rhombohedral BaCaSe2O6 (space group R-3, rhombohedral) | ML-DFT-r2SCAN | me*: 2.03 m0
rhombohedral TlPa3Li2Br18 (space group R-3, rhombohedral) | ML-r2SCAN+rVV10 | me*: 34 m0
hexagonal YCsSe2 (space group P63/mmc, hexagonal) | ML-r2SCAN+rVV10 | me*: 0.50 m0
KBaYBr6 (space group P-31c) | ML-r2SCAN+rVV10 | me*: 6.0 m0
rhombohedral ScRb3H7I5Cl24 (space group R3m, rhombohedral) | ML-r2SCAN+rVV10 | me*: 2.37 m0
Ca9Ta2Mn3PdO18 (space group P-31m) | ML-r2SCAN+U | me*: 4.7 m0
HgSb2O6 (space group P-31m) | ML-r2SCAN, without spin-orbit coupling, over all directions | me*: 0.208 m0
tetragonal AlCsTe2 (space group I4/mcm, tetragonal) | ML-r2SCAN+rVV10 | me*: 0.39 m0
cubic Pr3P5O12 (space group I-43m, cubic) | ML-DFT-r2SCAN | me*: 4.0 m0
RbVOCl4 (space group C2) | ML-r2SCAN+rVV10 | me*: 5.1 m0
orthorhombic ZnTm2CaO5 (space group Pnma, orthorhombic) | ML-r2SCAN+U | me*: 0.62 m0
Li2NaSb (space group P63/mmc) | ML-r2SCAN+rVV10 | me*: 0.30 m0